Estimates, from a fitted model

Correction: the ML-estimated band gap of Be<sub>0.95</sub>Sr<sub>0.05</sub>Br<sub>2</sub> is 6.81 eV. By comparison, the ML-estimated thermal conductivity κ of Se<sub>4</sub>SiSr<sub>2</sub> is 1.20 W m⁻¹ K⁻¹.